Estimates from a network trained on simulations (not calculations)

When amorphous In0.8Ga0.2O1.5 on Si is calculated with ML-r²SCAN with hybrid band edges (remark: a learned potential made the glass; this method failed a lab check), the electron tunneling barrier is -1.44 eV. When Sr₅Mg₁₉Si₁₂ in #189 is calculated with ML-r2SCAN, the unscreened plasma frequency is 0.65 eV. When monolayer SnO on Ti3C2Cl2 is calculated with ML-r²SCAN+rVV10 with HSE06 band edges (remark: this method failed a lab check), the Schottky barrier to the conduction band is 2.50 eV. We ran ML-r²SCAN+rVV10 on the ruthenium aluminide (110)/N-terminated ditantalum nitride (112̄1) interface (remark: this method failed a lab check) and found that its W_sep is 3.17 J m-2. We ran ML-r2SCAN on V₂RuOs in #225 and found that its estimated E_gap is 0.00 eV. When a-HfSiO₄ with a crystalline Zr₃ScN₄ metal gate is calculated with ML-r2SCAN (remark: a learned potential made the glass), the rigid work of separation is 1.43 J m-2. We ran ML-r2SCAN on La₂GeRuO₈ in #5 and found that its K_0 is 114 GPa. When thorium diselenide (100) (Pnma) on a ditellurium pentoxide (001) (P2₁) substrate, lattice match 2 is calculated with ML-r²SCAN+rVV10 (remark: this method failed a lab check), the W_sep is 0.95 J m-2. When MgMn₂O₈ in #147 is calculated with ML-r²SCAN+U+rVV10 and HSE06, the high-frequency dielectric constant is 3.80. When the (102̄) facet of CrSb(SeO₃)₄ in #14 (from the bulk band edges) is calculated with ML-r²SCAN+U, the ionisation energy is 7.46 eV. When the NbNi₃/cadmium sulfide (101̄0) metal-semiconductor junction is calculated with ML-r²SCAN with HSE06 band edges (remark: this method failed a lab check), the Schottky barrier to the conduction band is 0.19 eV. We ran ML-r²SCAN+rVV10 on the cobalt(0001)/Hf-terminated hafnium diboride (0001) interface (remark: this method failed a lab check) and found that its W_sep is 5.00 J m-2. We ran ML-r2SCAN on FeCo2Ga on O-terminated diamond(111) and found that its interfacial energy is -2.29 J m-2. When the (0001) facet of RbGeTe₃ in #148 is calculated with ML-r2SCAN, the ionisation energy is 3.98 eV. We ran ML-DD-RSH-CAM on N_Se in Ba₃InSe₄Br in #140 (remark: further charges may be stable) and found that its acceptor ionization energy (0/-1) is 1.87 eV. We ran ML-r²SCAN+rVV10 on Si–Sb–Se glass (18 at.% Si, 10 at.% Sb and 72 at.% Se) (remark: a learned potential made the glass) and found that its Young's modulus (Y) is 13.4 GPa. We ran ML-r²SCAN+rVV10 on titanium trisulfide monolayer in contact with hafnium nitride (100) and found that its unrelaxed W_sep is 3.55 J m-2. We ran ML-r²SCAN+rVV10 on lead iodide monolayer in contact with molybdenum(111) and found that its unrelaxed W_sep is 0.74 J m-2. We ran ML-r2SCAN on the (112̄0) facet of CaY₇Ag₂Ge₆As₄ in #160 and found that its surface energy is 1.11 J m-2. When I4/mcm Ta2B(101) on R-3m KHoS2(10-14) is calculated with ML-r²SCAN+rVV10 with HSE06 band edges (remark: this method failed a lab check; 4f levels left out), the Schottky barrier to the conduction band is 0.52 eV. When Sc8Zr7N6 in Pmmm is calculated with ML-r2SCAN, the K_0 is 121 GPa. When the (0001) surface of SrHfTeO6 in P312 is calculated with ML-r2SCAN, the surface energy is 0.85 J m-2. When the (100) facet of MgP₂ in #33 (from the bulk band edges) is calculated with ML-r2SCAN, the ionisation energy is 4.81 eV. We ran ML-HSE06 on Cs3In2Cl9 in R-3c and found that its high-frequency dielectric constant is 2.86.